- rhombohedral U3ZnLi4N8 (space group R-3m, no. 166): ML-r²SCAN shifted to the HSE06 gap refractive index at 589 nm (across c) 3.1
- tetragonal TiRb2Br5F (space group I4mm, no. 107): ML-r²SCAN+rVV10 shifted to the HSE06 gap refractive index at 589 nm (across c) 2.1
- rhombohedral In2Mg3S6 (space group R3, no. 146): ML-r²SCAN shifted to the HSE06 gap + SOC refractive index at 589 nm (across c) 2.3
- trigonal Si9O17 (space group P3_1, no. 144): ML-r²SCAN shifted to the HSE06 gap refractive index at 589 nm (across c) 1.6
- trigonal MnLiCsTe2 (space group P3m1, no. 156): ML-r²SCAN+rVV10 shifted to the HSE06 gap refractive index at 589 nm (across c) 2.5
- tetragonal PdLa2BaO5 (space group P4/mbm, no. 127): ML-r²SCAN shifted to the HSE06 gap refractive index at 589 nm (across c) 2.2
- trigonal MnInSbO6 (space group P312, no. 149): ML-r²SCAN+U shifted to the HSE06 gap refractive index at 589 nm (across c) 2.3
- hexagonal Cd2TiRa2RbS2O5 (space group P6_3mc, no. 186): ML-r²SCAN shifted to the HSE06 gap refractive index at 589 nm (across c) 2.1
- trigonal IrTaCaO6 (space group P-31c, no. 163): ML-r²SCAN shifted to the HSE06 gap refractive index at 589 nm (across c) 2.2
- rhombohedral NpCe3Ca4N8 (space group R-3m, no. 166): ML-r²SCAN shifted to the HSE06 gap refractive index at 589 nm (across c) 3.2
- NaLaS2 (space group R-3m): ML-r²SCAN+rVV10 shifted to the HSE06 gap refractive index at 589 nm (across c) 2.4
- tetragonal PbMgNa2F8 (space group I-4, no. 82): ML-r²SCAN shifted to the HSE06 gap refractive index at 589 nm (across c) 1.5
- trigonal Zn2Sr2O2TeS (space group P3m1, no. 156): ML-r²SCAN shifted to the HSE06 gap refractive index at 589 nm (across c) 2.4
- tetragonal Ba5As3F (space group I4/mcm, no. 140): ML-r²SCAN+rVV10 shifted to the HSE06 gap refractive index at 589 nm (across c) 3.5
- rhombohedral Sr3Ta2O8 (space group R-3m, no. 166): ML-r²SCAN shifted to the HSE06 gap refractive index at 589 nm (across c) 1.9
- CaMg5P4 (space group P-3m1): ML-r²SCAN shifted to the HSE06 gap + SOC refractive index at 589 nm (across c) 3.1
- rhombohedral In2PbCaO6 (space group R3, no. 146): ML-r²SCAN shifted to the HSE06 gap refractive index at 589 nm (across c) 2.2
- tetragonal RuS2OF2 (space group P-4c2, no. 116): ML-r²SCAN+rVV10 shifted to the HSE06 gap refractive index at 589 nm (across c) 2.6
- YCrF6 (space group R-3m): ML-r²SCAN+U shifted to the HSE06 gap refractive index at 589 nm (across c) 1.5
- tetragonal MnAt (space group P4/nmm, no. 129): ML-r²SCAN+rVV10 shifted to the HSE06 gap refractive index at 589 nm (across c) 2.9
- trigonal CuMgLaP2 (space group P3m1, no. 156): ML-r²SCAN shifted to the HSE06 gap refractive index at 589 nm (across c) 4.5
- tetragonal CeLiOTe (space group P4/nmm, no. 129): ML-r²SCAN shifted to the HSE06 gap refractive index at 589 nm (across c) 2.3
- trigonal U2ScCs3O9 (space group P-3m1, no. 164): ML-r²SCAN shifted to the HSE06 gap + SOC refractive index at 589 nm (across c) 2.2
- rhombohedral NH4MnCl3 (space group R3, no. 146): ML-r²SCAN shifted to the HSE06 gap refractive index at 589 nm (across c) 1.7